Estimated by a model fitted to DFT

surrogate r2SCAN+rVV10 gives Co2FeAl (110) on LiZnP (110) (remark: this method failed a lab check: work of separation) a work of separation of 2.41 J/m².